Task: estimate the ML-r2SCAN with HSE06 band edges result for a film of ZrCr2 on BAs(001) (remark: this method failed a lab check).
Answer: ΦBn 1.0 eV

Q: What does ML-r2SCAN+rVV10 give for BL AgBiP2Se6 (remark: this method failed a lab check)?
A: The ideal work of separation is 0.26 J/m².

Q: What does ML-r2SCAN+rVV10 give for PtGa2SiS6 [P-1, no. 2]?
A: The effective mass of electrons is 0.7 m₀.

Task: estimate the ML-DFT-r2SCAN result for LaZr3Co4 [P4mm, no. 99].
Answer: shear modulus G 49 GPa

Task: estimate the ML-DFT-r2SCAN result for Rb3MgH5 [I4/mcm, no. 140].
Answer: effective mass of electrons 0.9 m₀

Task: estimate the ML-r2SCAN+rVV10 result for La2CuRePb2F16 [P-1, no. 2].
Answer: estimated band-gap energy 1.1 eV

Task: estimate the ML-r2SCAN+rVV10 result for monolayer MoTe2/PtTe2.
Answer: unrelaxed W_sep 0.3 J/m²

Task: estimate the ML-r2SCAN+rVV10 result for Fe3Al(110) deposited on RbErO2(0001) (remark: this method failed a lab check).
Answer: work of separation W_sep 0.4 J/m²

Q: What does ML-r2SCAN+rVV10 with HSE06 band edges give for Ag(110) on AlO2H(100), fit 2 (remark: this method failed a lab check)?
A: The ΦBn is 3.2 eV.

Task: estimate the ML-RPBE result for the (112) surface of ScInPt2 [P4/mmm].
Answer: DFT-RPBE adsorption energy E_ads of H -0.2 eV

Task: estimate the ML-DFT-r2SCAN result for a dilute solid solution of lanthanum in A15 wolfram.
Answer: heat of solution with respect to the pure elemental solute 5.2 eV

Q: What does ML-r2SCAN+rVV10 give for B12H20NO [Pmmm]?
A: The incompressibility is 11 GPa.

Q: What does ML-DFT-r2SCAN give for AlReRh4Ag2 [P4/mmm, no. 123]?
A: The Drude plasma frequency is 3.6 eV.

Q: What does ML-DFT-r2SCAN give for Ce3Ag4Ge4(107) surface [Imm2, no. 44]?
A: The surface energy γ is 1.0 J/m².

Q: What does ML-DFT-r2SCAN give for SrZr15Sc6Al6Ir2 [P6/mmm]?
A: The incompressibility is 91 GPa.

Q: What does ML-r2SCAN+rVV10 give for NaGaSeS [C222, no. 21]?
A: The formation energy per atom is -1.0 eV/atom.